Machine-learning estimates, not calculations

| crystal | method | remark | work of separation [J/m^2] |
|---|---|---|---|
| β-Mo2N(001)/cubic tantalum carbide (100) interface | ML-r²SCAN+rVV10 | - | 4.57 |
| hexagonal YGa2(0001)/C15 ZrW2(111) interface | ML-r²SCAN+rVV10 | - | 4.04 |
| rhombohedral indium fluoride (10-14)/orthorhombic gadolinium aluminate (100) interface | ML-r²SCAN+rVV10 | - | 3.11 |
| fcc copper(110)/M'-GdTaO4(010) interface | ML-r²SCAN+rVV10 | this method failed a lab check: work of separation | 1.07 |
| trigonal platinum diselenide (0001)/orthorhombic scandium(III) selenide (001) interface | ML-r²SCAN+rVV10 | this method failed a lab check: work of separation | 0.36 |
| tetragonal InGaP2(112) [zincblende (110)]/rhombohedral bismuth ferrite (11-20) interface | ML-r²SCAN+rVV10 | - | 1.64 |
| L12 ScRh3(100)/monoclinic yttrium orthosilicate (11-1) interface | ML-r²SCAN+rVV10 | this method failed a lab check: work of separation | 1.44 |
| P42/mnm IrO2(100) on Pnma SrCaGe(100) | ML-r²SCAN+rVV10 | this method failed a lab check: work of separation | 2.83 |
| fcc aluminum(100)/zinc-blende aluminum antimonide (110) interface | ML-r²SCAN+rVV10 | this method failed a lab check: work of separation | 0.98 |
| tetragonal niobium arsenide (001)/rhombohedral RbPrSe2(10-11) interface | ML-r²SCAN+rVV10 | this method failed a lab check: work of separation | 1.08 |
| orthorhombic zirconium monosilicide (010)/orthorhombic La2TiO5(001) interface | ML-r²SCAN+rVV10 | this method failed a lab check: work of separation | 1.7 |
| WC-type zirconium monotelluride (10-10)/cubic gallium phosphide (110) interface | ML-r²SCAN+rVV10 | this method failed a lab check: work of separation | 0.38 |